These calculated values have been blurred a little, so none is exact.

With the approximate DFT-r2SCAN functional, the upper limit of the migration energy for three-dimensional diffusion for interstitial Ge diffusion in ordered ferroelectric HfZrO4 (neutral charge state) works out to about 2.0 eV.
Approximate DFT-r2SCAN | Sn migration by the interstitial mechanism in ZnO (P63mc, wurtzite, charge +2) | upper limit of the migration energy for three-dimensional diffusion | about 1.2 eV
For As migration by the interstitial mechanism in InGaZnO4 (P2/m, ordered crystalline, charge +3), the upper limit on E_mig for (0 0 1) in-plane diffusion at the approximate DFT-r2SCAN level of theory is 2.1 eV.
If you need the upper limit on E_mig for (0 0 1) in-plane diffusion for interstitial N diffusion in ordered crystalline InGaZnO4 (1- charge state), approximate DFT-r2SCAN gives about 1.58 eV.
The approximate DFT-r2SCAN number for the upper limit of the migration energy for three-dimensional diffusion of interstitial Au diffusion in rutile SnO2 (1+ charge state) is about 0.45 eV.
